Surrogate-model predictions

film of B2 TmTl (111) on tetragonal Mo2B (101) by ML-estimated r2SCAN+rVV10 -> work of separation 2.99 J/m²
film of orthorhombic Mo2C (010) on rhombohedral Ga7Te10 (01-12) by ML-estimated r2SCAN+rVV10 (remark: this method failed a lab check: work of separation) -> work of separation 2.17 J/m²
Ca-terminated CaZrO3 (010)–Al (001) interface by ML-estimated r2SCAN+rVV10 (remark: this method failed a lab check: a work of adhesion's change between two substrates) -> work of separation 1.23 J/m²
film of hexagonal BeO (10-10) on orthorhombic LaAsTe (001) by ML-estimated r2SCAN+rVV10 -> work of separation 0.91 J/m²
film of cubic ThN (100) on monoclinic TaAs2 (20-1) by ML-estimated r2SCAN+rVV10 -> work of separation 2.37 J/m²
film of 3C-Ag (111) on orthorhombic TiSi (210) by ML-estimated r2SCAN+rVV10 -> work of separation 1.96 J/m²
Cmcm YSi(001) on Pnma CaH2(011) by ML-estimated r2SCAN+rVV10 (remark: this method failed a lab check: work of separation) -> work of separation 1.19 J/m²
film of cubic Nb3Pt (111) on hexagonal AlN (0001)A by ML-estimated r2SCAN+rVV10 (remark: this method failed a lab check: work of separation) -> work of separation 3.7 J/m²